{"formula": "InWP4", "sg": "Cm", "xc": "ML-r²SCAN", "plasma frequency [eV]": 2.29}
{"formula": "Pd8Ga2As", "sg": "C2/m", "xc": "ML-r²SCAN", "plasma frequency [eV]": 4.48}
{"formula": "LiCa3PtO6", "sg": "R-3c", "xc": "ML-r²SCAN", "plasma frequency [eV]": 1.22}
{"formula": "TiW3Mn4", "sg": "Im-3m", "xc": "ML-r²SCAN", "plasma frequency [eV]": 4.59}
{"formula": "Al6CrFePd3", "sg": "P-3m1", "xc": "ML-r²SCAN", "plasma frequency [eV]": 3.60}
{"formula": "Mn3NbIr", "sg": "P-1", "xc": "ML-r²SCAN", "plasma frequency [eV]": 2.14}
{"formula": "YPdGa5", "sg": "P4/mmm", "xc": "ML-r²SCAN", "plasma frequency [eV]": 5.83}
{"formula": "Mg5Sb4Ga", "sg": "P4/mmm", "xc": "ML-r²SCAN", "plasma frequency [eV]": 4.97}
{"formula": "Sc4IrPt2Zn", "sg": "R-3m", "xc": "ML-r²SCAN", "plasma frequency [eV]": 4.52}
{"formula": "Pd7Cu2", "sg": "P-31m", "xc": "ML-r²SCAN", "plasma frequency [eV]": 5.46}
{"formula": "Sc5Al5Fe4Ag8", "sg": "P-1", "xc": "ML-r²SCAN", "plasma frequency [eV]": 2.33}
{"formula": "SrLu3Ge6P4Pt6", "sg": "P-6m2", "xc": "ML-r²SCAN", "plasma frequency [eV]": 3.34}
{"formula": "Mn9RuSn2", "sg": "P-3m1", "xc": "ML-r²SCAN", "plasma frequency [eV]": 2.72}
{"formula": "AgP2Se6", "sg": "C2/c", "xc": "ML-r2SCAN+rVV10", "plasma frequency [eV]": 1.29}
{"formula": "FeCuZn", "sg": "P4/nmm", "xc": "ML-r²SCAN", "plasma frequency [eV]": 6.23}
{"formula": "Zr7Al2Zn2Pt7", "sg": "C2/m", "xc": "ML-r2SCAN, from the Fermi surface", "mean plasma frequency [eV]": 2.75}
{"formula": "VMn2", "sg": "Cmcm", "xc": "ML-r²SCAN", "plasma frequency [eV]": 3.82}
{"formula": "V3CrCo12", "sg": "P4/mmm", "xc": "ML-r²SCAN", "plasma frequency [eV]": 3.58}
{"formula": "Ho2Rh3Ga5", "sg": "Ibam", "xc": "ML-r²SCAN", "plasma frequency [eV]": 2.48}
{"formula": "MoO", "sg": "Pmmn", "xc": "ML-r²SCAN", "plasma frequency [eV]": 3.23}
{"formula": "CaTeAs3", "sg": "C2/m", "xc": "ML-r2SCAN+rVV10", "plasma frequency [eV]": 1.28}
{"formula": "LaIrTe2", "sg": "Cmcm", "xc": "ML-r²SCAN", "plasma frequency [eV]": 2.05}
{"formula": "Y2MnPt3Si4", "sg": "P-4m2", "xc": "ML-r²SCAN", "plasma frequency [eV]": 3.10}
{"formula": "HoPd2Ge2", "sg": "I4/mmm", "xc": "ML-r²SCAN", "plasma frequency [eV]": 5.46}
{"formula": "La4Ga3Si", "sg": "Pmm2", "xc": "ML-r²SCAN", "plasma frequency [eV]": 2.14}
{"formula": "GaY2Pd9", "sg": "P4/mmm", "xc": "ML-r²SCAN", "plasma frequency [eV]": 3.84}
{"formula": "Y2Ti4Be3N3", "sg": "C2/c", "xc": "ML-r²SCAN", "plasma frequency [eV]": 2.21}
{"formula": "Pt3Sn2", "sg": "P4/mbm", "xc": "ML-r²SCAN", "plasma frequency [eV]": 4.68}
{"formula": "Sr2Ni2Al", "sg": "Fdd2", "xc": "ML-r²SCAN", "plasma frequency [eV]": 2.47}
{"formula": "NaTaCeSe3", "sg": "Cmcm", "xc": "ML-r²SCAN", "plasma frequency [eV]": 1.59}
{"formula": "HfVMnFe", "sg": "F-43m", "xc": "ML-r²SCAN", "plasma frequency [eV]": 3.80}
{"formula": "Dy5Fe2Rh4", "sg": "Pbam", "xc": "ML-r²SCAN", "plasma frequency [eV]": 2.29}